Rough figures, taken from calculations and perturbed at random.

If you need the ΔΦBn for In for Si in plane 3 (site 1, with 4 Si as neighbours) at a contact of amorphous Ti0.50Si0.50 on Si, sample 11, approximate r²SCAN (VASP, unrelaxed) gives about 0.2 eV.
For a system consisting of Si0.5Ge0.5 contacted by amorphous Ti0.50(Si,Ge)0.50 (wide sample 7) with Se in place of Ge at site 5 of plane 3 (neighboring atoms: 2 Ge, 2 Si), the approximate HSE06 + SOC ΔΦBn is about -0.36 eV.
With the approximate r²SCAN (VASP, relaxed, spin orbit: False) functional, the ΔΦBn for the Sb-on-Ge defect in atomic layer 4 (site 3, next to 1 Ge and 3 Si atoms) of the Si0.5Ge0.5/amorphous Ti0.50(Si,Ge)0.50 junction, sample 8 works out to about -0.6 eV.
For reference, the approximate r²SCAN (VASP, relaxed) ΔΦBn for interstitial Al in the amorphous film of an a-Ti0.50Si0.50/Si contact (site 2, 2 Ti and 8 Si neighbors, sample 8) is about -0.26 eV.
Note that the approximate r²SCAN (VASP, relaxed, spin orbit: False) ΔΦBn for In substituting for Si in plane 3 (site 2, 4 Si neighbors) at the a-Ti0.50Si0.50/Si interface, sample 9 is 0.16 eV.
The approximate r²SCAN (Ansatz, unrelaxed, k points: 4) result for the ΔΦBn of B substituting for Si in plane 4 (site 4, 4 Si neighbors) at the a-Ti0.33Si0.67/Si interface, sample 4 is about 0.69 eV.
The table lists the approximate HSE06 + SOC ΔΦBn for Sn substituting for Si in plane 4 (site 1, 4 Si neighbors) at the a-Zr0.50Si0.50/Si interface, sample 2 as about 0.08 eV.
